{"compound": "BiSbO3", "space_group": "Pna2_1, No. 33", "method": "ML-HSE06", "estimated band gap [eV]": 3.5}
{"compound": "BiDyO3", "space_group": "R3", "method": "ML-HSE06", "remark": "4f levels left out", "estimated band gap [eV]": 4.2}
{"compound": "AlK2B3H11", "space_group": "P-1, No. 2", "method": "ML-HSE06", "estimated band gap [eV]": 5.4}
{"compound": "SrCs2SeS", "space_group": "C2/c, No. 15", "method": "ML-HSE06", "estimated band gap [eV]": 3.2}
{"compound": "In3BiSe6", "space_group": "P2_1/m, No. 11", "method": "ML-HSE06", "estimated band gap [eV]": 1.4}
{"compound": "CuSr", "space_group": "Fm-3m, No. 225", "method": "ML-HSE06", "estimated band gap [eV]": 0.0}
{"compound": "W3UCs2O12", "space_group": "P2/m, No. 10", "method": "ML-HSE06", "estimated band gap [eV]": 0.1}
{"compound": "Cs2HPO4·2H2O", "space_group": "P2_1/c, No. 14", "method": "ML-HSE06", "estimated band gap [eV]": 6.7}